Crystal & Space group & System & Method & Remark & Result \\
\hline
Pd2Al & Pnma & (210) surface & ML-DFT-r2SCAN & - & electron work function 4.7 eV \\
Sb$_{0.43}$Se$_{0.37}$Hf$_{0.2}$ glass & - & - & ML-r2SCAN+rVV10 & a learned potential made the glass & density ρ 7.0 g cm⁻³ \\
In0.5Ga0.5As/In0.4375Al0.5625As0.75P0.25 on Ge(110) & - & - & ML-HSE06 with spin–orbit coupling & this method failed a lab check & conduction band offset of the second layer with respect to the first layer 0.4 eV \\
Ba$_{3}$Co$_{2}$TaO$_{9}$ & C2/m, No. 12 & - & ML-DFT-HSE06 & - & high-frequency dielectric constant ε$_{∞}$ 6.4 \\
TaSe$_{3}$ & P2$_{1}$/m, No. 11 & - & ML-r2SCAN+D4 & - & ΔH$_{f}$ -0.7 eV atom⁻¹ \\
CsYHf2O6 & P-31m & - & ML-r2SCAN0 & without LO-TO splitting & highest optical phonon frequency at Γ 715 cm⁻¹ \\
Rh(CH$_{4}$ON$_{2}$)(CH$_{4}$PO$_{3}$N$_{2}$)(CH$_{5}$PO$_{3}$N$_{2}$)$_{2}$(OH)$_{2}$ & P1, No. 1 & - & ML-HSE06+D3 & - & estimated electronic band gap 4.4 eV \\
CNAS (Ca$_{3}$Al$_{3}$NbSi$_{2}$O$_{14}$) & - & substitutional boron on the silicon site (B$_\text{Si}$) & ML-r2SCAN with HSE06 band edges & further charges may be stable & trap level E$_{t}$ − E$_{v}$ (+/0) 1.3 eV \\